Machine-learning estimates for possibly hypothetical materials.

1. MgCdZn2S4 (I-42m): ML-r²SCAN+rVV10 κL (avg., isotopically pure, 300 K, r2SCAN-BTE) 10.8 W/(m K)
2. MgCl₂·2H₂O (C2/m, #12), at a temperature of 300 K: ML-r²SCAN lattice thermal conductivity κl in the absence of isotopic disorder 2.77 W/(m K)
3. ordered Mg₀.₅Cd₀.₅SnAs₂ (I4̄, #82), at a temperature of 300 K: ML-r²SCAN+rVV10 lattice thermal conductivity κl in the absence of isotopic disorder 8.3 W/(m K)
4. Pt₃₁GeS₃₂ (Imm2, #44): ML-r²SCAN κL (avg., isotopically pure, 300 K, r2SCAN-BTE) 24.1 W/(m K)
5. HgIn4P4S (R3m), at 300 K: ML-r²SCAN+rVV10 lattice thermal conductivity κl in the absence of isotopic disorder 4.5 W/(m K)
6. SmCrS₃ (Pnma, #62), at a temperature of 300 K: ML-r²SCAN lattice thermal conductivity κl in the absence of isotopic disorder 4.7 W/(m K)
7. BaWO4 (P-3m1): ML-r²SCAN κL (avg., isotopically pure, 300 K, r2SCAN-BTE) 1.65 W/(m K)
8. YGaO₃ (R3̄c, #167), at a temperature of 300 K: ML-r²SCAN lattice thermal conductivity κl in the absence of isotopic disorder 2.80 W/(m K)
9. KBi₂CuSe₄ (Cmcm, #63), at a temperature of 300 K: ML-r²SCAN+rVV10 lattice thermal conductivity κl in the absence of isotopic disorder 0.89 W/(m K)
10. Tl₂SnO₃ (Pmmm, #47), temperature: 300: ML-r²SCAN κL (avg., isotopically pure, 300 K, r2SCAN-BTE) 1.87 W/(m K)
11. Ge₂Te₃ (C2/c, #15), at a temperature of 300 K: ML-r²SCAN lattice thermal conductivity κl in the absence of isotopic disorder 0.54 W/(m K)
12. BaMg(SO₄)₂ (R3̄, #148), at a temperature of 300 K: ML-r²SCAN lattice thermal conductivity κl in the absence of isotopic disorder 2.85 W/(m K)
13. KGdBeMoO5 (Immm), temperature: 300: ML-r²SCAN κL (avg., isotopically pure, 300 K, r2SCAN-BTE) 4.8 W/(m K)
14. SrZnSiS4 (P31), at 300 K: ML-r²SCAN+rVV10 lattice thermal conductivity κl in the absence of isotopic disorder 1.42 W/(m K)
15. Al₉Ag₇S₁₇ (I4̄2d, #122): ML-r²SCAN+rVV10 κL (avg., isotopically pure, 300 K, r2SCAN-BTE) 0.71 W/(m K)
16. BaLaScZrO₆ (P2₁, #4): ML-r²SCAN κL (avg., isotopically pure, 300 K, r2SCAN-BTE) 2.47 W/(m K)